{"compound": "Ag2Ni", "space_group": "I4/mmm", "method": "ML-r²SCAN", "R at λ = 450 nm [%]": 59.2}